Machine-learned estimates follow: all values approximate what the named method would give, and none is a calculation or measurement. Some random noise has been added.

Estimated dopant segregation energy (positive if the dopant prefers the semiconductor interior to every interface site) for the LaSi/Ge(001) heterointerface hosting a single Ag interstitial (remark: an idealized interface) (surrogate r2SCAN): -2.5 eV.
Surrogate r2SCAN | a substitutional Mg atom at the interface of Sn on Si(001) (remark: an idealized interface) | interfacial segregation energy | -2.65 eV
Estimated bulk-to-interface transfer energy (dopant energy at the best interface site minus that in the semiconductor) for an extra Au atom between lattice sites at the Si(001) face beneath a layer of amorphous HfO2 (remark: an idealized interface; a learned potential made the glass) (surrogate r2SCAN): -0.95 eV.
For the interface segregation energy (referenced to the dopant inside the semiconductor, negative if the best interface site attracts it) for the AuAl2 (fluorite type)/Si(001) interface with a single Au interstitial (remark: an idealized interface), the surrogate r2SCAN value is -2.22 eV.
Modelling an extra Zr atom between lattice sites at the interface that SiGe(001) forms with LaSe (remark: an idealized interface) with surrogate r2SCAN, one finds that the dopant segregation energy is about -2.2 eV.
Within the surrogate r2SCAN approximation, the segregation energy for Bi occupying one Si site at the interface of Ni5Ga3 (relaxed from COD 1523251) on Si(111) (remark: an idealized interface) takes the value about -0.50 eV.
Surrogate r2SCAN energy of segregation (dopant at the optimal interface site minus dopant in the semiconductor) for a single Mo interstitial at the interface between PtGe2 and Ge(111) (remark: an idealized interface): -2.73 eV.
In surrogate r2SCAN, the solute segregation energy (energy with the dopant at its preferred interface site less that with it in the semiconductor) associated with the amorphous SnO2/Si(001) interface with substitutional Zn on the Si site (remark: an idealized interface; a learned potential made the glass) is -1.2 eV.
Using surrogate r2SCAN, we find that the interface segregation energy (referenced to the dopant inside the semiconductor, negative if the best interface site attracts it) for a single Sc interstitial at the Si(110) face beneath a layer of Ni2Ge (remark: an idealized interface) is about -2.6 eV.
With surrogate r2SCAN, the segregation energy (energy change on moving the dopant from inside the semiconductor to its most stable interface site) for an interstitial vanadium atom at an interface site in the MoSi2/Ge(110) stack (remark: an idealized interface) is -2.03 eV.
Entry for O at an interstitial site in the interfacial region of ZrIr3/Si(111) (remark: an idealized interface): surrogate r2SCAN best-site segregation energy = about -0.78 eV.
If surrogate r2SCAN is used for the Al_i defect at the plane of contact between amorphous Zn0.7Zr0.3O1.3 and Si(001) (remark: an idealized interface; a learned potential made the glass), the resulting interface segregation energy is -4.89 eV.
We consider an extra F atom between lattice sites at the interface that SiGe3(001) forms with amorphous SiO2 (remark: an idealized interface; a learned potential made the glass), for which the surrogate r2SCAN interface segregation energy (referenced to the dopant inside the semiconductor, negative if the best interface site attracts it) is about -1.17 eV.
The value we adopt for the surrogate r2SCAN energy of segregation (dopant at the optimal interface site minus dopant in the semiconductor) of Zn on a host lattice site at the boundary between Ge(001) and a film of Sc5Si3 (remark: an idealized interface) is -1.6 eV.
